ML estimates:

Crystal & Functional & Remark & Predicted electronic gap counting tail states [eV] \\
\hline
amorphous aluminum tantalum silicon oxide (Al₀.₇₆Ta₀.₁₄Si₀.₁O₁.₆₉) & ML-HSE06 & a learned potential made the glass & 5.18 \\